Learned estimates of DFT results for real and hypothetical materials

ML-r²SCAN run on monoclinic In2Pt4Sc3 in C2/m, monoclinic finished: reflectance (450 nm) = 40.9 %
ML-r²SCAN run on tetragonal AlY2Hf in P42/mmc, tetragonal finished: reflectance (450 nm) = 52.1 %
ML-r²SCAN run on trigonal BiPt4Zn4 in P-31m, trigonal finished: reflectance (450 nm) = 55.0 %
ML-r²SCAN run on cubic SnInRh in F-43m, cubic finished: reflectance (450 nm) = 50.6 %
ML-r²SCAN run on monoclinic Ga3ZnCa3 in C2/m, monoclinic finished: reflectance (450 nm) = 50.4 %
ML-r²SCAN run on monoclinic AlY5Te4 in C2/m, monoclinic finished: reflectance (450 nm) = 27.6 %
ML-r²SCAN run on Ba2Pd6GaB in R-3m finished: reflectance (450 nm) = 49.9 %
ML-r²SCAN run on MnAu4Al2 in I4/mmm finished: reflectance (450 nm) = 61.2 %
ML-r²SCAN run on BaGeIn6 in P4/mmm finished: reflectance (450 nm) = 66.0 %
ML-r²SCAN run on hexagonal In3Mn2FeY3 in P-62m, hexagonal finished: reflectance (450 nm) = 45.8 %
ML-r²SCAN run on trigonal Mg6Nb10C in P-31m, trigonal finished: reflectance (450 nm) = 55.1 %
ML-r²SCAN run on Sr8NiSn2 in Immm finished: reflectance (450 nm) = 48.1 %
ML-r²SCAN run on monoclinic In2Cu4La3 in C2/m, monoclinic finished: reflectance (450 nm) = 46.9 %
ML-r²SCAN run on tetragonal CaSr4Ge3 in I4/mcm, tetragonal finished: reflectance (450 nm) = 48.8 %
ML-r²SCAN run on Ho3VFe14Pt3 in R-3m finished: reflectance (450 nm) = 53.5 %
ML-r²SCAN+rVV10 run on orthorhombic Ba3P in Pnma, orthorhombic finished: reflectance (450 nm) = 30.7 %
ML-r²SCAN run on Sc3Ru2 in R3 finished: reflectance (450 nm) = 48.9 %
ML-r²SCAN run on Ca6ZnAg in I4/mmm finished: reflectance (450 nm) = 50.8 %
ML-r²SCAN run on tetragonal Ga2Pt9Mn in P4/mmm, tetragonal finished: reflectance (450 nm) = 62.5 %
ML-r²SCAN run on tetragonal Rh5CaP3 in P4/nmm, tetragonal finished: reflectance (450 nm) = 52.6 %
ML-r²SCAN run on tetragonal CrRu3Ta4 in P4/mmm, tetragonal finished: reflectance (450 nm) = 56.0 %
ML-r²SCAN run on orthorhombic La3CO2 in Immm, orthorhombic finished: reflectance (450 nm) = 18.3 %
ML-r²SCAN run on SrLa6Ag4Au in P-3m1 finished: reflectance (450 nm) = 50.6 %
ML-r²SCAN run on PdRhSe3 in R-3 finished: reflectance (450 nm) = 53.4 %